Approximate values: calculated results with some random noise added.

With the approximate r2SCAN functional, the lowest obtained energy ΔE_min at 4.01 Å defect spacing and charge 0, measured from the closest-pair configuration for the (Bi_Ge + In_Ge) complex in diamond-cubic germanium works out to -0.1 eV.
According to approximate r2SCAN, the lowest obtained energy ΔE_min at 3.08 Å defect spacing and charge +1, measured from the closest-pair configuration for Ga on Al's site next to S on N's site in wurtzite AlN (P63mc) equals 0.08 eV.
For a system consisting of the (C_N + Hf_Al) complex in 2H-aluminium nitride, the approximate r2SCAN lowest obtained energy ΔE_min at 3.64 Å defect spacing and charge 0, measured from the closest-pair configuration is 0.3 eV.
Approximate r2SCAN predicts the lowest obtained energy ΔE_min at 3.92 Å defect spacing and charge 0, measured from the closest-pair configuration for the (F_O + La_Hf) complex in monoclinic hafnium dioxide to be about 0.43 eV.
Note that the approximate r2SCAN lowest obtained energy ΔE_min at 5.13 Å defect spacing and charge +3, measured from the closest-pair configuration for the (Al_In + Mo_In) complex in bixbyite indium sesquioxide is about 0.4 eV.
The approximate r2SCAN value of the lowest obtained energy ΔE_min at 4.02 Å defect spacing and charge -4, measured from the closest-pair configuration for the (C_O + Mg_Hf) complex in m-hafnium dioxide is -0.31 eV.
System: the (C_N + Li_Al) complex in wurtzite aluminium nitride (remark: C_N–Li_Al can rearrange into a lower defect); functional: approximate r2SCAN; lowest obtained energy ΔE_min at 4.37 Å defect spacing and charge -3, measured from the closest-pair configuration: about -0.67 eV.
For the (Na_Zn + S_O) complex in wurtzite zinc(II) oxide (#186), the approximate r2SCAN lowest obtained energy ΔE_min at 4.57 Å defect spacing and charge -1, measured from the closest-pair configuration is about 0.02 eV.
Density functional theory with approximate r2SCAN puts the lowest obtained energy ΔE_min at 4.37 Å defect spacing and charge 0, measured from the closest-pair configuration for Ga on Al's site next to Sc on Al's site in wurtzite AlN (P63mc) at -0.2 eV.
